A fitted model's guesses (not simulated directly):

| formula | theory | unrelaxed work of separation W_sep [J/m2] |
|---|---|---|
| Ru(11-20)/1L-GeS contact | ML-r2SCAN+rVV10 | 4.9 |
| W(110)/1L-BiOI contact | ML-r2SCAN+rVV10 | 0.8 |
| monolayer Bi2Se3 on MoSi2(110) | ML-r2SCAN+rVV10 | 1.2 |
| Au(111)/1L-WSSe (S side down) contact | ML-r2SCAN+rVV10 | 0.6 |